Estimates from a network trained on simulations for possibly hypothetical materials.

formula; symmetry; method; result
intermetallic LaIrZn; I4_1md; ML-r²SCAN; Drude plasma energy ħΩ_p 2.76 eV
mercury niobium nitride (HgNb15N16); Amm2; ML-r²SCAN; ħω_p (r²SCAN) 2.69 eV
Zr4Sc3ZnSi4Rh8; Pmm2; ML-r²SCAN; Drude plasma energy ħΩ_p 3.00 eV
Co12FeCr3Ta2Zr6; Cmcm; ML-r²SCAN; Drude plasma energy ħΩ_p 2.20 eV
intermetallic Li3MnSc8; R3m; ML-r²SCAN; Drude plasma energy ħΩ_p 1.53 eV
intermetallic PtSnBi; R-3m; ML-r2SCAN+rVV10; Drude plasma energy ħΩ_p 5.69 eV
calcium cerium indium telluride (CaCeIn2Te4); R-3m; ML-r2SCAN+rVV10; Drude plasma energy ħΩ_p 0.95 eV
Au3Cu3ScLaCa4; P4/mmm; ML-r²SCAN; Drude plasma energy ħΩ_p 4.42 eV